Machine-learning estimates, not calculations

InGaZnO$_4$ [P2/m], fluorine-calcium pair (F$_{\mathrm{i}}$–Ca$_{\mathrm{Ga}}$), ordered alloy phase
functional: surrogate hybrid DFT (HSE06)
remark: shallow levels aren't counted
donor ionization energy (0/+): 2.69 eV

anatase TiO$_2$ [I4$_1$/amd], carbon-yttrium pair (C$_{\mathrm{i}}$–Y$_{\mathrm{Ti}}$)
functional: ML-hybrid DFT (HSE06)
complex binding energy (> 0 is attractive) for (Y$_{\mathrm{Ti}}$-C$_{\mathrm{i}}$) (q = +1) formed from Y$_{\mathrm{Ti}}$ (q = -1) + C$_{\mathrm{i}}$ (q = +2): 0.43 eV

wurtzite AlN [P63mc], Fe on Al's site next to Si on Al's site
functional: ML-hybrid DFT (HSE06)
complex binding energy (> 0 is attractive) for (Fe$_{\mathrm{Al}}$-Si$_{\mathrm{Al}}$) (q = +1) formed from Fe$_{\mathrm{Al}}$ (q = 0) + Si$_{\mathrm{Al}}$ (q = +1): 0.04 eV

tetragonal SrTiO$_3$, silicon-sodium pair (Si$_{\mathrm{Sr}}$–Na$_{\mathrm{Sr}}$)
functional: ML-estimated hybrid DFT (HSE06)
complex binding energy (> 0 is attractive) for neutral defects: 2.64 eV

monoclinic HfO$_2$, scandium-arsenic pair (Sc$_{\mathrm{Hf}}$–As$_{\mathrm{Hf}}$)
functional: surrogate hybrid DFT (HSE06)
remark: shallow levels aren't counted
E(2-/0) - E$_{VBM}$: 3.47 eV

beta-Si$_3$N$_4$, zinc-barium pair (Zn$_{\mathrm{Si}}$–Ba$_{\mathrm{Si}}$)
functional: ML-estimated hybrid DFT (HSE06)
complex binding energy (> 0 is attractive) for (Ba$_{\mathrm{Si}}$-Zn$_{\mathrm{Si}}$) (q = +1) formed from Ba$_{\mathrm{Si}}$ (q = +1) + Zn$_{\mathrm{Si}}$ (q = 0): 1.65 eV

tetragonal GeO$_2$, iron-carbon pair (Fe$_{\mathrm{Ge}}$–C$_{\mathrm{O}}$)
functional: ML-predicted hybrid DFT (HSE06)
complex binding energy (> 0 is attractive) for neutral defects: 1.66 eV

zincblende GaAs, interstitial hafnium diffusion, +3 charge state
functional: ML-predicted DFT (r2SCAN)
migration barrier: 1.7 eV

hexagonal La$_2$O$_3$ [P$\bar{3}$m1], yttrium-indium pair (Y$_{\mathrm{La}}$–In$_{\mathrm{La}}$)
functional: estimated hybrid DFT (HSE06)
remark: shallow levels aren't counted
E(2-/0) - E$_{VBM}$: 4.67 eV

zincblende BAs, interstitial bromine diffusion, -1 charge state
functional: ML-predicted DFT (r2SCAN)
migration barrier: 1.52 eV

bromellite (BeO), phosphorus-lutetium pair (P$_{\mathrm{O}}$–Lu$_{\mathrm{Be}}$)
functional: ML-estimated hybrid DFT (HSE06)
complex binding energy (> 0 is attractive) for (Lu$_{\mathrm{Be}}$-P$_{\mathrm{O}}$) (q = -2) formed from Lu$_{\mathrm{Be}}$ (q = -1) + P$_{\mathrm{O}}$ (q = -1): 0.81 eV

diamond-cubic Ge [Fd-3m], S on Ge's site next to interstitial Co
functional: ML-hybrid DFT (HSE06)
complex binding energy (> 0 is attractive) for (S$_{\mathrm{Ge}}$-Co$_{\mathrm{i}}$) (q = +1) formed from S$_{\mathrm{Ge}}$ (q = 0) + Co$_{\mathrm{i}}$ (q = +1): 0.74 eV